{"formula": "monoclinic Cs2ZrSe3", "sg": "C2/m", "xc": "ML-QSGW", "predicted band gap [eV]": 3.56}
{"formula": "BaCeMnO4", "sg": "Cmcm", "xc": "ML-HSE06", "predicted band gap [eV]": 1.84}
{"formula": "cubic Rb4KCd3F12", "sg": "Im-3m", "xc": "ML-HSE06", "predicted band gap [eV]": 0.00}
{"formula": "monoclinic Tl2Ag5In5(SeO4)12", "sg": "P2/m", "xc": "ML-HSE06", "predicted band gap [eV]": 2.16}
{"formula": "K2Ca2AsP", "sg": "P4mm", "xc": "ML-HSE06", "predicted band gap [eV]": 2.32}
{"formula": "rhombohedral NiMnSe3", "sg": "R-3", "xc": "ML-HSE06", "predicted band gap [eV]": 0.00}
{"formula": "rhombohedral K2Cu3Se2Cl", "sg": "R-3m", "xc": "ML-HSE06", "predicted band gap [eV]": 2.50}
{"formula": "rhombohedral AcAlH6", "sg": "R-3m", "xc": "ML-HSE06", "predicted band gap [eV]": 3.50}
{"formula": "trigonal Li2CeFe3As6N2", "sg": "P-3m1", "xc": "ML-DD-r²SCANH with spin-orbit coupling", "predicted band gap [eV]": 0.38}
{"formula": "triclinic Li3NiNb4O12", "sg": "P1", "xc": "ML-DD-r²SCANH with spin-orbit coupling", "predicted band gap [eV]": 2.05}
{"formula": "triclinic La2WN4", "sg": "P-1", "xc": "ML-HSE06", "predicted band gap [eV]": 2.91}
{"formula": "rhombohedral Hf2BSbP2F22", "sg": "R3m", "xc": "ML-HSE06", "predicted band gap [eV]": 6.55}
{"formula": "orthorhombic SrYNaTe3", "sg": "Cmcm", "xc": "ML-DD-r²SCANH with spin-orbit coupling", "predicted band gap [eV]": 2.04}
{"formula": "monoclinic BiRhBr6", "sg": "C2", "xc": "ML-HSE06+D3", "predicted band gap [eV]": 2.44}
{"formula": "AgTaTeO6", "sg": "P-31c", "xc": "ML-HSE06", "predicted band gap [eV]": 2.28}
{"formula": "triclinic La2SiO4(CN2)", "sg": "P-1", "xc": "ML-GW (G0W0@r²SCAN)", "predicted band gap [eV]": 6.43}